# Learned estimates of DFT results for possibly hypothetical materials

crystal & space group & functional & ρ [g cm⁻³] \\
\hline
hexagonal RuNi7 & #187 & ML-r2SCAN & 10 \\
trigonal Fe9N2 & #150 & ML-r2SCAN & 7.4 \\
monoclinic BaBi2O4 & #15 & ML-r2SCAN+U+rVV10 & 7.2 \\
triclinic C14H18FBiS2 & #2 & ML-r2SCAN+rVV10 & 2.3 \\
tetragonal Hf6Zr6ScCu3Hg2 & #129 & ML-r2SCAN & 10 \\
BiAsO3 & P21/c & ML-r2SCAN+D4 & 7.2 \\
tetragonal ErCoGa5 & #123 & ML-r2SCAN & 8.2 \\
Hg3WO6 & Cmc21 & ML-r2SCAN+rVV10 & 9 \\